Rough figures, taken from calculations and perturbed at random

A complex of a Pt atom occupying a Si site and a F_i interstitial in diamond cubic Si (Fd-3m) was studied in approximate HSE06, where its binding energy of the pair in charge state +1 equals 1.14 eV. The Ge_Ga-Li_Ga pair in wurtzite GaN was studied in approximate HSE06, where its complex binding energy with E_F at the conduction band's bottom equals 1.05 eV.